Sc(10-10)–1L-SnSe interface
functional: ML-r2SCAN+rVV10 with HSE06 band edges
remark: this method failed a lab check
electron barrier height: 0.60 eV

HfSiS–1L-PbI2 interface
functional: ML-r2SCAN+rVV10 with HSE06 band edges
remark: this method failed a lab check
electron barrier height: 0.48 eV